ML estimates for known or invented materials (not calculations)

ML-HSE06+SOC run on AlP1−xSbx (x = 0.9375)/In0.3125Al0.5625Ga0.125As interface on a (110) GaAs substrate (remark: this method failed a lab check) finished: barrier height for holes going from the first layer to the second layer = 0.85 eV
ML-r²SCAN+rVV10 with HSE06 band edges run on Fm-3m CoSi2(111) on Fm-3m MgO(100) (remark: this method failed a lab check) finished: n-type SBH = 3.30 eV
ML-r²SCAN with HSE06's shift run on amorphous Zr81Zn10Nb5S4 oxide (remark: a learned potential made the glass; this method failed a lab check) finished: estimated Tauc gap = 4.76 eV
ML-RPBE run on ordered Ba0.25Ca0.75Zr4Ge3N2 (space group R-3m), (01-18) surface plane finished: E_ads(N) from RPBE = -0.84 eV
ML-r²SCAN+rVV10 with HSE06 band edges run on monolayer MoSe2 on Pd(111) (remark: this method failed a lab check) finished: n-type SBH = 1.01 eV
ML-r²SCAN+rVV10 run on nickel(II) telluride (space group P4/nmm), Ni_Te + Te_Ni antisite pair, charge: 0 finished: formation energy of a close antisite pair = 3.43 eV
ML-r2SCAN meta-GGA run on a-SiO2/a-HfO2 interface with Rb–La oxide interlayer (cation ratio 75:25) (remark: a learned potential made the glass; this method failed a lab check; the HfO2 is largely crystalline) finished: shift in threshold voltage = -1.813 V
ML-r²SCAN with HSE06 band edges run on MgB2 on BeTe(001) (remark: this method failed a lab check) finished: n-type SBH = 1.18 eV